Learned estimates of DFT results for real and hypothetical materials (not simulated directly)

rutile RuO2(100)/orthorhombic LaYO3(001) stack; ML-r²SCAN+rVV10 with HSE06 band edges (remark: this method failed a lab check); ΦBn: 3.99 eV
Fm-3m Al(100) on P63/mmc GaS(0001); ML-r²SCAN+rVV10 with HSE06 band edges (remark: this method failed a lab check); ΦBn: 0.52 eV
P4/mmm CoPt(001) on Pnma GeS(100); ML-r²SCAN+rVV10 with HSE06 band edges (remark: this method failed a lab check); ΦBn: 0.64 eV
cubic TaC(100)/rhombohedral B6P(0001) stack; ML-r²SCAN+rVV10 with HSE06 band edges (remark: this method failed a lab check); ΦBn: 1.37 eV
cubic TaC(100)/cubic RbHgF3(100) stack; ML-r²SCAN+rVV10 with HSE06 band edges (remark: this method failed a lab check); ΦBn: -0.09 eV
cubic CoAl(110)/tetragonal Zr3GeO8(101) stack; ML-r²SCAN+rVV10 with HSE06 band edges (remark: this method failed a lab check); ΦBn: 1.80 eV
trigonal Sb2Te(0001)/hexagonal Sc2O2S(0001) stack; ML-r²SCAN+rVV10 with HSE06 band edges (remark: this method failed a lab check); ΦBn: 1.65 eV
P-3m1 Sc2C(0001) on I41/a ZrGeO4(001); ML-r²SCAN+rVV10 with HSE06 band edges (remark: this method failed a lab check); ΦBn: 0.92 eV